Calculated results with some random noise added

Q: What does approximate r2SCAN meta-GGA give for migration of the Co interstitial in rutile TiO2 [P4_2/mnm] (3+ charge state) (remark: 1 of the search's elastic bands or relaxations gave no result, which could hide a lower path; The test that the top is a first-order saddle didn't settle; At the highest saddle the closed shell isn't the lowest electronic state; If the spin changes on the way, to 2 unpaired electrons, the barrier in r2SCAN could be as low as 1.09 eV; If the spin changes on the way, to 2 unpaired electrons, the barrier in HSE06 could be as low as 0.88 eV; If the spin changes on the way, to 4 unpaired electrons, the barrier in r2SCAN in the smaller cell could be as low as 1.37 eV)?
A: The migration energy barrier along the [0 0 1] direction is 2.17 eV.

Q: What does approximate HSE06 hybrid DFT give for a pair made of a native O interstitial and an interstitial H atom in o-HfO2 [Pca2_1]?
A: The ε(−/3−) − Ev is 3.8 eV.

Q: What does approximate r2SCAN meta-GGA give for migration of the Br interstitial in AlN (1+ charge state) (remark: In r2SCAN another form that isn't compact lies up to 0.2 eV below the one that the barrier counts from)?
A: The migration barrier for 3D diffusion is 1.59 eV.

Q: What does approximate HSE06 hybrid DFT give for a pair made of a missing Ga atom and Si replacing Sb in GaSb (remark: Si_Sb–v_Ga can rearrange into a lower defect)?
A: The ε(2−/3−) − Ev is 0.39 eV.

Q: What does approximate HSE06 hybrid DFT give for a pair made of an interstitial Na atom and substitutional Au in Si?
A: The pairing energy ((Au_Si-Na_i)^2- from Au_Si^- + Na_i^+ + 2 e⁻, positive if bound) is 1.03 eV.

Task: estimate the approximate HSE06 hybrid DFT result for a pair made of a missing Sn atom and F replacing O in α-SnO [P4/nmm].
Answer: pairing energy ((F_O-v_Sn)^- from F_O^+ + v_Sn^2-, positive if bound) 0.45 eV

Q: What does approximate HSE06 hybrid DFT give for Al vacancy in alpha-Al2O3 [R-3c] (remark: v_Al can rearrange into a lower defect)?
A: The ε(2−/3−) − Ev is 2 eV.

Task: estimate the approximate HSE06 hybrid DFT result for a pair made of P replacing Si and a C antisite on the Si site in 3C-SiC [F-43m].
Answer: pairing energy (neutral pair from neutral constituents, positive if bound) 0.02 eV